Output of a DFT surrogate for known or invented materials (not first-principles results):

ML-RPBE run on HgMgS2 in I-42d, (101) surface finished: hydrogen adsorption energy calculated with the RPBE functional = 0.7 eV
an ML model of the study of adsorption in HSE06 (starting from r2SCAN+rVV10's structures) run on YBiMoPbO8 in Cm, monoclinic, (010) surface finished: adsorption energy E_ads of CO calculated with the HSE06 hybrid functional = -0.5 eV
an ML model of the study of adsorption in HSE06+D4 (starting from r2SCAN's structures) run on Ta3Al2C in P4132, (310) surface finished: N adsorption energy (HSE06+D4) = -2.6 eV
ML-RPBE run on intermetallic LaYRh in P2_1/c, monoclinic, (111) surface finished: hydrogen adsorption energy calculated with the RPBE functional = -0.7 eV
ML-r²SCAN run on molybdenum tungsten carbide Mo3W4C3 in P-3m1, trigonal, (01-12) surface finished: r²SCAN ΔE_ads(H) = -1.0 eV
ML-RPBE run on La2Si2Ga in Cmce, orthorhombic, (010) surface finished: CO adsorption energy (RPBE) = -0.9 eV
ML-r²SCAN run on zirconium tantalum sulfide ZrTaS in P4/nmm, tetragonal, (101) surface finished: r²SCAN ΔE_ads(F) = -2.7 eV
ML-r²SCAN run on ZrTi6BRh12 in R3m, rhombohedral, (11-20) surface finished: adsorption energy of NH3 calculated with the r²SCAN functional = -1.3 eV
ML-RPBE run on ZrTi7Nb8N32 in Pm, (001) surface finished: nitrogen adsorption energy calculated with the RPBE functional = 1.2 eV
ML-r²SCAN run on intermetallic Zr5Al8 in I-43m, cubic, (110) surface finished: r²SCAN ΔE_ads(N) = -2.5 eV
ML-r²SCAN run on intermetallic La4Cu3 in R-3c, rhombohedral, (0001) surface finished: r²SCAN ΔE_ads(H) = -0.8 eV
ML-r²SCAN run on intermetallic Fe3Pt in R-3m, rhombohedral, (0001) surface finished: adsorption energy of OH calculated with the r²SCAN functional = -0.4 eV
ML-RPBE run on La2GaSn in P21/m, (101) surface finished: chlorine adsorption energy calculated with the RPBE functional = -2.4 eV
ML-RPBE run on bismuth copper oxide BiCu3O4 in Pm-3n, cubic, (211) surface finished: sulfur adsorption energy calculated with the RPBE functional = 0.2 eV
an ML model of the study of adsorption in HSE06+D4 (starting from r2SCAN's structures) run on titanium chromium vanadium carbide Ti2Cr2VC5 in R3m, rhombohedral, (11-23) surface finished: O adsorption energy (HSE06+D4) = -0.7 eV
an ML model of the study of adsorption in HSE06+D4 (starting from r2SCAN's structures) run on BaHf8NbGa26AlO5 in I4mm, tetragonal, (110) surface finished: CO adsorption energy (HSE06+D4) = -1.7 eV
an ML model of the study of adsorption in HSE06 (starting from r2SCAN's structures) run on praseodymium nickel boride PrNiB4 in I4/mmm, tetragonal, (101) surface finished: ΔE_H* (HSE06) = -1.0 eV
ML-RPBE run on intermetallic FeIr3 in I4/mmm, tetragonal, (100) surface finished: chlorine adsorption energy calculated with the RPBE functional = -0.9 eV
ML-r²SCAN run on TaRh15Al4 in P4/mmm, (115) surface finished: adsorption energy of H2O calculated with the r²SCAN functional = -0.7 eV
ML-r²SCAN run on cadmium vanadium oxide Cd3V2O8 in Cmce, orthorhombic, (110) surface finished: r²SCAN ΔE_ads(H) = -0.2 eV
an ML model of the study of adsorption in HSE06+D4 (starting from r2SCAN's structures) run on Zr3Sc12CN5 in Immm, orthorhombic, (010) surface finished: H adsorption energy (HSE06+D4) = -1.3 eV
ML-RPBE run on Er2C2Te in C2/c, monoclinic, (001) surface finished: hydrogen adsorption energy calculated with the RPBE functional = -0.1 eV
ML-RPBE run on lanthanum rhodium germanide LaRhGe2 in Cmcm, orthorhombic, (131) surface finished: carbon adsorption energy calculated with the RPBE functional = 3.0 eV
ML-BEEF-vdW, on RPBE's structures run on intermetallic La3FeGa5 in P-62m, hexagonal, (10-10) surface finished: energy of adsorption Ead of chlorine at the BEEF-vdW level = -2.5 eV